ML-r²SCAN+rVV10 predicts that Cu2ZnSnS4(001) [I-4] on top of SrF2(110) [Fm-3m] (remark: this method failed a lab check) has a work of separation of 0.58 J/m². ML-HSE06+D3 gives AgInI2 (No. 12) an estimated band gap of 2.14 eV. ML-r2SCAN meta-GGA predicts that the (100) surface of Ac2SnO4 (No. 91) has an ionization potential of 4.05 eV. ML-r2SCAN meta-GGA gives AgSr4 (No. 139) an estimated band gap of 0.00 eV.